# Neural-network predictions for known or invented materials (not first-principles results)

When barium manganese carbonate [R-3, no. 148] is calculated with ML-r2SCAN+U (remark: without LO-TO splitting), the highest Γ-point phonon frequency is 1409 cm-1.
We ran ML-r2SCAN+U on YMnSe3 [P6_3/mmc, no. 194] (remark: without LO-TO splitting) and found that its highest Γ-point phonon frequency is 254 cm-1.